Surrogate-model predictions

Pm-3m PaIr3(100) on R3m MoS2(0001) by ML-r²SCAN+rVV10 (remark: this method failed a lab check: work of separation) → work of separation 1.6 J/m²
P-3m1 Sc2C(01-11) on Im-3m Fe(110) by ML-r²SCAN+rVV10 → work of separation 3.4 J/m²
NbB(111) [Cmcm] on CaMg₂Bi₂(101̄1) [P3̄m1] by ML-r²SCAN+rVV10 (remark: this method failed a lab check: work of separation) → work of separation 1.7 J/m²
YPt₂(111) [Fd3̄m] on SiS₂(100) [Ibam] by ML-r²SCAN+rVV10 (remark: this method failed a lab check: work of separation) → work of separation 1.8 J/m²
BaSe₃(100) [P4̄2₁m] on InGaZnO₄(112̄0) [R3m] by ML-r²SCAN+rVV10 → work of separation 0.8 J/m²
MnPS₃(001) [C2/m] on CdCl₂(0001) [R3̄m] by ML-r²SCAN+rVV10 → work of separation 0.2 J/m²
P4/mmm FePt(101) on P63/mmc WSe2(0001) by ML-r²SCAN+rVV10 (remark: this method failed a lab check: work of separation) → work of separation 0.7 J/m²
Sm(0001) [P6₃/mmc] on MnIr(110) [P4/mmm] by ML-r²SCAN+rVV10 → work of separation 3.4 J/m²
Os(0001) on HfO2(100) (polar orthorhombic hafnia structure) by ML-r²SCAN+rVV10 (remark: this method failed a lab check: a work of adhesion's change between two substrates) → work of separation 1.7 J/m²
Bi₂S₃(100) [Pnma] on ZnSnP₂(110) [I4̄2d] by ML-r²SCAN+rVV10 → work of separation 0.5 J/m²
Pd(110) [Fm3̄m] on TlErS₂(0001) [R3̄m] by ML-r²SCAN+rVV10 (remark: this method failed a lab check: work of separation) → work of separation 1.4 J/m²
F-43m BP(100) on P42/mnm SnO2(100) by ML-r²SCAN+rVV10 → work of separation 2.1 J/m²